Estimated by a model fitted to DFT

[surrogate HSE06] β-Si3N4, Li–O defect pair (Li_i–O_N): binding energy (positive if they attract) (between neutral defects) = 2.9 eV
[ML-predicted HSE06] rutile TiO2 [P42/mnm], Ta on Ti's site next to interstitial H (remark: shallow levels aren't counted): transition level above valence band (+2/0) = 3.11 eV
[ML-estimated HSE06] CuAu-I ordered In0.5Ga0.5As, C–C defect pair (C_As–C_As), ordered alloy: binding energy (positive if they attract) (Fermi level at mid-gap) = -0.48 eV
[ML-estimated HSE06] ordered Hf0.5Zr0.5O2 [Pc], Si–P defect pair (Si_Zr–P_Zr), ordered alloy: binding energy (positive if they attract) (P_Zr(+2) + Si_Zr(+1) → P_Zr–Si_Zr(+3)) = 0.64 eV